Cu2MgF8 in P21/c was studied in ML-r2SCAN, where its effective mass (holes) equals 9 mₑ. Within ML-r²SCAN+U, Fe8SiO19 in Imm2 is found to have an effective mass (holes) of 5 mₑ.